Estimated by a model fitted to DFT

Calculations on substitutional Sn on the In site next to the Ga-on-P substitution in zinc-blende InP with surrogate HSE06 yield a binding energy at E_F = mid-gap of 0.63 eV. With surrogate HSE06, we obtain for the nearest-neighbour pair of Li on the B sublattice and substitutional La on the B site in hexagonal BN a charge-conserving binding energy for La_B(0) + Li_B(-2) → La_B–Li_B(-2) of 0.99 eV. With estimated HSE06, we obtain for a vacancy on the O sublattice in the first coordination shell of Ag at a site normally held by Sn in cassiterite (SnO2) a binding energy, neutral complex from neutral partners of 5.15 eV. With ML-predicted HSE06, we obtain for the Na-on-Hf substitution and the Be-on-Hf substitution side by side in HfO2 in Pca21 a binding energy evaluated at mid-gap of -0.53 eV. With ML-estimated HSE06, we obtain for In in place of one Ga atom paired with a Si atom occupying a Ga site in zinc-blende GaAs a binding energy with the Fermi level at mid-gap of 0.02 eV. Calculations on the V_O defect with a single Li atom replacing Si as its nearest neighbour in α-quartz SiO2 in P3221 with estimated HSE06 yield an association energy for Li_Si(-1) + v_O(+2) → Li_Si–v_O(+1) of 5 eV. With ML-HSE06, we obtain for a Mg atom occupying a Sc site next to a vacant Sc site in cubic Sc2O3 in Ia-3 a binding energy (positive if they attract) (Mg_Sc(-1) + v_Sc(-3) → Mg_Sc–v_Sc(-4)) of -0.64 eV. Calculations on Fe in place of one In atom paired with substitutional Mo on the In sublattice in bixbyite In2O3 with surrogate HSE06 yield a pair binding energy at total charge +1 of 0.68 eV. With estimated HSE06, we obtain for a complex of Nb occupying one Al site and the As-on-N substitution at nearest-neighbour separation in wurtzite AlN a neutral-state association energy of 0.72 eV. Calculations on the first-neighbour pair formed by Ga substituting for Al and the S_O substitutional defect in α-Al2O3 with ML-HSE06 yield a binding energy (Fermi level at mid-gap) of 0.31 eV. Calculations on Al on Si's site next to interstitial Cu in 3C-SiC with ML-HSE06 yield a charge-neutral pair binding energy of 2.85 eV. Calculations on B on Ga's site next to W on In's site in InGaZnO4 in P2/m (an ordered alloy) with ML-estimated HSE06 yield a charge-neutral pair binding energy of 0.08 eV. With surrogate HSE06, we obtain for a vacant Al site next to Hf occupying one Al site in zinc-blende AlAs a binding energy at E_F = the valence band's top of 0.23 eV. With ML-HSE06, we obtain for the Cu interstitial as a nearest neighbour of Ga occupying one Si site in zinc-blende SiGe in F-43m (an ordered alloy) a pair binding energy for a Fermi level at mid-gap of 0.48 eV. With surrogate HSE06, we obtain for Br occupying one Te site as a nearest neighbour of Y on the Cd sublattice in zinc-blende CdTe in F-43m an energy released by the reaction Br_Te(+1) + Y_Cd(+1) → Br_Te–Y_Cd(+2) of -0.18 eV. Calculations on tin in place of one carbon atom beside platinum replacing a carbon atom in diamond (C) with surrogate HSE06 yield a binding energy with pair and constituents neutral of 0.83 eV. Calculations on Mn replacing a Ga atom next to substitutional Si on the In sublattice in CuAu-I ordered InGaAs2 in P-4m2 (an ordered alloy) with estimated HSE06 yield a binding energy when E_F lies at the conduction band's bottom of 0.32 eV. With estimated HSE06, we obtain for Li on Ga's site next to interstitial Ga in wurtzite GaN in P63mc a Fermi-level-dependent binding energy at the conduction band's bottom of 3.19 eV. Calculations on the Te_Ge-O_i pair in diamond-cubic Ge in Fd-3m with ML-HSE06 yield a binding energy (positive if they attract) (between neutral defects) of 0.11 eV. With ML-HSE06, we obtain for Si on Ga's site next to W on Ga's site in β-Ga2O3 an energy lowering upon pairing, Si_Ga(+1) + W_Ga(0) → Si_Ga–W_Ga(+1) of -0.04 eV. Calculations on F at an O site paired with a N atom at an interstitial site in cubic Y2O3 with surrogate HSE06 yield a fixed-charge binding energy (q = -2) of 2.14 eV. Calculations on a Zn atom occupying a Hf site paired with a Cu interstitial in HfSiO4 in I41/amd with estimated HSE06 yield a fixed-charge binding energy (q = -1) of 1.66 eV. With estimated HSE06, we obtain for substitutional carbon on the arsenic sublattice paired with niobium at a boron site in c-BAs a binding energy (positive if they attract) (C_As(-1) + Nb_B(+1) → C_As–Nb_B(0)) of 1.24 eV. With estimated HSE06, we obtain for Lu occupying one Mg site immediately neighbouring substitutional C on the O site in MgO in Fm-3m a binding energy for E_F pinned at the valence band's top of -2.75 eV. With ML-estimated HSE06, we obtain for Si on the La sublattice paired with a single C atom replacing O at nearest-neighbour distance in hexagonal La2O3 a complex binding energy, C_O(0) + Si_La(+1) → C_O–Si_La(+1) of 1.54 eV. With ML-estimated HSE06, we obtain for the Mg-on-Ga substitution and substitutional Ba on the Ga site side by side in zinc-blende GaP an association energy for Ba_Ga(+1) + Mg_Ga(-1) + h⁺ → Ba_Ga–Mg_Ga(+1) of 0.54 eV. Calculations on the 1NN complex of a single Zn atom replacing Ca with Y on the Ca sublattice in CaF2 in Fm-3m with ML-estimated HSE06 yield an energy gain upon Y_Ca(+1) + Zn_Ca(0) → Y_Ca–Zn_Ca(+1) of 0.21 eV. Calculations on Sb on Zr's site next to Sc on Zr's site in monoclinic ZrO2 in P21/c with ML-HSE06 yield an energy lowering upon pairing, Sb_Zr(+1) + Sc_Zr(0) → Sb_Zr–Sc_Zr(+1) of 0.14 eV. Calculations on a Re atom occupying a Zn site paired with a missing Zn atom in zinc-blende ZnS with ML-estimated HSE06 yield a binding energy of the pair in charge state -2 of 0.24 eV. Calculations on a complex of La replacing a Zn atom and Te substituting for Se in zinc-blende ZnSe in F-43m with ML-HSE06 yield a binding energy in the neutral charge state of 0.06 eV. With ML-HSE06, we obtain for the 1NN complex of Co at an interstitial site with one Nb atom in place of a host Mo atom in bulk 2H-MoS2 a binding energy in the neutral charge state of 1.72 eV. With surrogate HSE06, we obtain for a F_i interstitial beside an Al_Ti substitution in rutile TiO2 in P42/mnm a binding energy when E_F lies at mid-gap of 0.05 eV.